SbI (space group C2/m) / ML-r2SCAN with spin–orbit coupling / valence-band spin-splitting constant 0.000 eV Å
ordered Hf₂.₂₅Ti₀.₇₅TaN₄ (space group P1̄) / ML-r²SCAN / minimum unscreened ħω_p over polarizations 4.7 eV
Ce4HfO10 (space group I4/m) / ML-r²SCAN / E_CB2 − E_CB1 0.0 eV
Cu₃SrO₄ (space group I4̄2m) / ML-r2SCAN with spin–orbit coupling / r²SCAN bandgap including SOC 0.6 eV
TiIn₄Ni₃Rh₉ (space group P3m1) / ML-r²SCAN / imaginary dielectric function ε_2 (interband only) at 0.75 eV 53
Sc₃GaS₆ (space group Cmc2₁) / ML-r2SCAN shifted to the HSE06 gap / refractive index along the c axis at 589 nm 2.9
BaPd₃Cl₄F₄ (space group P4mm) / ML-r2SCAN shifted to the HSE06 gap with spin–orbit coupling / long-wavelength birefringence 0.3
amorphous aluminum-tellurium-selenium (17 at.% Al, 33 at.% Te and 50 at.% Se) / ML-r2SCAN+rVV10 (remark: a learned potential made the glass) / mean coordination number ⟨r⟩ 3
Mg3ZnPb2 (space group P3m1) / ML-r²SCAN / resistivity × MFP, worst axis 31 ×10⁻¹⁶ Ω m²
C8H24AuIP2 (space group Cmcm) / ML-r2SCAN with spin–orbit coupling / r²SCAN bandgap including SOC 3.3 eV
CaIrPdSn₂ (space group P4/nmm) / ML-r²SCAN / real part of the dielectric function at 633 nm -9
SrN (space group C2/m), for T = 300 K / ML-r2SCAN+rVV10 / phonon frequency below which 50% of the heat is carried 54 cm^-1
Ba₃Sr₂TaTlO₁₂ (space group P4̄) / ML-r²SCAN / total magnetic moment per atom 0.00 Bohr magnetons per atom
InSnSe₃ (space group P2₁) / ML-r2SCAN+rVV10 / cohesive energy including spin-orbit coupling 3.2 eV per atom
In₂SiTe (space group Pnma) / ML-r²SCAN / elastic constant C13 28 GPa
ordered Mg₀.₅Zn₀.₅S (space group P3m1) / ML-r2SCAN and r2SCAN+rVV10 / n_max − n_min 0.02